Estimates for ideal, clean interfaces

rhodium(111) (Fm-3m)/yttrium diboride (11-20) (P6/mmm) interface; ML-r2SCAN+rVV10; W_sep 4.4 J/m^2
TmAu(110) (Pm-3m)/strontium chloride (110) (Fm-3m) interface; ML-r2SCAN+rVV10 (remark: this method failed a lab check: work of separation); W_sep 1 J/m^2
ditungsten carbide (111) (Pbcn)/VNi3(001) (I4/mmm) interface; ML-r2SCAN+rVV10; W_sep 5.1 J/m^2
beryllium oxide (10-10) (P6_3mc)/palladium tetrafluoride (010) (Fdd2) interface; ML-r2SCAN+rVV10; W_sep 0.9 J/m^2
titanium monosilicide (001) (Pnma)/nickel disilicide (111) (Fm-3m) interface; ML-r2SCAN+rVV10; W_sep 2.8 J/m^2
titanium digermanide (111) (Fddd)/rubidium chloride (110) (Fm-3m) interface; ML-r2SCAN+rVV10 (remark: this method failed a lab check: work of separation); W_sep 0.3 J/m^2
Ru2Si(010) (Pnma)/strontium oxide (100) (Fm-3m) interface; ML-r2SCAN+rVV10 (remark: this method failed a lab check: work of separation); W_sep 0.9 J/m^2
nickel monoaluminide (110) (Pm-3m)/copper aluminum ditelluride (110) (I-42d) interface; ML-r2SCAN+rVV10 (remark: this method failed a lab check: work of separation); W_sep 1.1 J/m^2
Pm-3m LaPd3(111) on P63/mmc V2AlC(0001); ML-r2SCAN+rVV10; W_sep 3.8 J/m^2
tantalum nitride (100) (Fm-3m)/zirconium carbide (100) (Fm-3m) interface; ML-r2SCAN+rVV10; W_sep 2 J/m^2
molybdenum dioxide (010) (P2_1/c)/calcium magnesium nitride (0001) (P-3m1) interface; ML-r2SCAN+rVV10 (remark: this method failed a lab check: work of separation); W_sep 1.4 J/m^2
nickel(111)/rock salt-structured niobium carbide (110) stack; ML-r2SCAN+rVV10 (remark: this method has passed no lab check, and failed one on pairs that react); W_sep 4.4 J/m^2
silver(110) (Fm-3m)/barium orthotitanate (001) (P2_1/c) interface; ML-r2SCAN+rVV10 (remark: this method failed a lab check: work of separation); W_sep 0.7 J/m^2
YMg(100) (Pm-3m)/calcium stannate (100) (Pnma) interface; ML-r2SCAN+rVV10 (remark: this method failed a lab check: work of separation); W_sep 3.8 J/m^2
titanium(10-10) (P6_3/mmc)/germanium selenide (100) (Pnma) interface; ML-r2SCAN+rVV10 (remark: this method failed a lab check: work of separation); W_sep 2.9 J/m^2
magnesium bismuthate (100) (P4_2/mnm)/ErAuSn(110) (F-43m) interface; ML-r2SCAN+rVV10; W_sep 4.1 J/m^2
palladium ditelluride (0001) (P-3m1)/scandium oxysulfide (0001) (P6_3/mmc) interface; ML-r2SCAN+rVV10 (remark: this method failed a lab check: work of separation); W_sep 0.3 J/m^2
lithium hydroxide (001) (P4/nmm)/RbLaO2(10-14) (R-3m) interface; ML-r2SCAN+rVV10; W_sep 0.6 J/m^2
gadolinium aluminate (001) (Pnma)/tribarium silicate (112) (I4/mcm) interface; ML-r2SCAN+rVV10; W_sep 0.9 J/m^2
titanium diselenide (0001) (P-3m1)/MgRh2O4(111) (Fd-3m) interface; ML-r2SCAN+rVV10 (remark: this method failed a lab check: work of separation); W_sep 1.4 J/m^2
nickel arsenide (10-10) (P6_3/mmc)/Ta6S(001) (C2/c) interface; ML-r2SCAN+rVV10; W_sep 4 J/m^2
terbium nitride (100) (Fm-3m)/iridium trifluoride (10-14) (R-3c) interface; ML-r2SCAN+rVV10; W_sep 3.3 J/m^2
Fm-3m NdTe(100) on Pm-3m YAg(111); ML-r2SCAN+rVV10; W_sep 1.3 J/m^2
indium monosulfide (100) (Pnnm)/radium fluoride (111) (Fm-3m) interface; ML-r2SCAN+rVV10; W_sep 0.9 J/m^2
NbIr(101) (P4/mmm)/antimony(0001) (R-3m) interface; ML-r2SCAN+rVV10; W_sep 1.8 J/m^2
Pmmn Cu3Al(001) on Cmcm Y3Ge4(001); ML-r2SCAN+rVV10; W_sep 2.2 J/m^2
Pm-3m Fe4N(100) on I41/amd ThCl4(001); ML-r2SCAN+rVV10 (remark: this method failed a lab check: work of separation); W_sep 0.9 J/m^2
silicon(111) (Fd-3m)/gallium nitride (0001)A (P6_3mc) interface; ML-r2SCAN+rVV10; W_sep 3.5 J/m^2
Pm-3m ThRh3(110) on Pm-3m K3AuO(110); ML-r2SCAN+rVV10 (remark: this method failed a lab check: work of separation); W_sep 1.6 J/m^2
zinc fluoride (101) (P4_2/mnm)/aluminum tetraoxycarbide (010) (Cmc2_1) interface; ML-r2SCAN+rVV10; W_sep 2.1 J/m^2
Cu6Sn5(001) (C2/c)/CuMnAs(100) (P4/nmm) interface; ML-r2SCAN+rVV10; W_sep 1.9 J/m^2
Pnma Ru2Si(100) on Fm-3m Na2Se(111); ML-r2SCAN+rVV10 (remark: this method failed a lab check: work of separation); W_sep 1.1 J/m^2